{"compound": "Cs₄Ge₂AsF₁₅", "space_group": "Cmcm, no. 63", "method": "ML-DFT-r2SCAN", "CBM effective mass [m0]": 3}
{"compound": "Fr₃AcBi₂S₆", "space_group": "C2/m, no. 12", "method": "ML-r2SCAN+rVV10", "CBM effective mass [m0]": 0.5}
{"compound": "Sr₄Sm₄Ga₃AlO₁₆", "space_group": "P4mm, no. 99", "method": "ML-r2SCAN, over all directions", "CBM effective mass [m0]": 0.5}
{"compound": "LiMn₂P₅O₁₆", "space_group": "Pc, no. 7", "method": "ML-r2SCAN+U", "CBM effective mass [m0]": 5}